Surrogate-model predictions

Calculations on a film of YZn(111) on CoSn(0001) with ML-r2SCAN+rVV10 yield an interface separation energy of 3.47 J/m².

Calculations on a film of TiSe2(0001) on Li3PO4(100) with ML-r2SCAN+rVV10 (remark: this method failed a lab check: work of separation) yield an interface separation energy of 0.29 J/m².

Calculations on a film of Fe3Al2Si4(010) on V(110) with ML-r2SCAN+rVV10 yield an interface separation energy of 3.84 J/m².

Calculations on Cmcm Ta3N5(001) on P-3m1 La2O2S(0001) with ML-r2SCAN+rVV10 yield an interface separation energy of 1.91 J/m².

With ML-r2SCAN+rVV10, we obtain for a film of Tc(0001) on Zr5Te4(110) an interface separation energy of 2.18 J/m².

With ML-r2SCAN+rVV10, we obtain for a Pt(001)/OsO2(101) stack (remark: this method has passed no lab check, and failed one on pairs that react) a work of interfacial separation per unit area of 2.42 J/m².

With ML-r2SCAN+rVV10, we obtain for Ba(110) on Hf-ended SrHfO3(101) (orthorhombic perovskite structure) (remark: this method failed a lab check: a work of adhesion's change between two substrates) a work of interfacial separation per unit area of 1.42 J/m².

With ML-r2SCAN+rVV10, we obtain for R-3m PtTe(0001) on Fm-3m SrF2(111) (remark: this method failed a lab check: work of separation) an interface separation energy of 0.34 J/m².

With ML-r2SCAN+rVV10, we obtain for a film of Co2FeAl(110) on TaN(10-10) [P-6m2] an interface separation energy of 2.61 J/m².

Calculations on a film of Bi2Ru2O7(100) on rhombohedral Ga2O3(01-12) with ML-r2SCAN+rVV10 (remark: this method failed a lab check: work of separation) yield an interface separation energy of 1.53 J/m².

With ML-r2SCAN+rVV10, we obtain for a film of AgCoO2(0001) on cubic C(110) an interface separation energy of 2.4 J/m².

With ML-r2SCAN+rVV10, we obtain for a film of LiZnP(110) on GdTaO4(001) an interface separation energy of 0.89 J/m².

With ML-r2SCAN+rVV10, we obtain for a film of AgGaS2(110) on MgCl2(0001) an interface separation energy of 0.16 J/m².

With ML-r2SCAN+rVV10, we obtain for a film of Hf5Ge3(0001) on hexagonal ZnS(0001)A (remark: this method failed a lab check: work of separation) an interface separation energy of 2.44 J/m².

With ML-r2SCAN+rVV10, we obtain for a film of PtSi(011) on TbAs(100) an interface separation energy of 1.47 J/m².

Calculations on a film of NbRh3(100) on ZrGe2(021) with ML-r2SCAN+rVV10 yield an interface separation energy of 3.75 J/m².

Calculations on a film of ZrSi2(001) on ThN(100) with ML-r2SCAN+rVV10 yield an interface separation energy of 1.99 J/m².

Calculations on a film of ZrTe(11-20) on Ta5B6(010) with ML-r2SCAN+rVV10 yield an interface separation energy of 2.54 J/m².

Calculations on a TiAl(101)/C49-structured TiSi2(001) stack with ML-r2SCAN+rVV10 (remark: this method has passed no lab check, and failed one on pairs that react) yield a work of interfacial separation per unit area of 3.3 J/m².

Calculations on Im-3m K(110) on C2/m CuAl(11-2) with ML-r2SCAN+rVV10 yield an interface separation energy of 0.97 J/m².

With ML-r2SCAN+rVV10, we obtain for a film of Cu2SnTe3(101) on Nd2O3(0001) (remark: this method failed a lab check: work of separation) an interface separation energy of 0.56 J/m².

Calculations on a film of Zn(0001) on InVO4(010) with ML-r2SCAN+rVV10 (remark: this method failed a lab check: work of separation) yield an interface separation energy of 0.79 J/m².

With ML-r2SCAN+rVV10, we obtain for a film of AgScSe2(10-12) on AlGaN2(100) [wurtzite (11-20)] an interface separation energy of 1.19 J/m².

Calculations on a film of Cu(100) on Ca2Ta2O7(100) with ML-r2SCAN+rVV10 (remark: this method failed a lab check: work of separation) yield an interface separation energy of 0.76 J/m².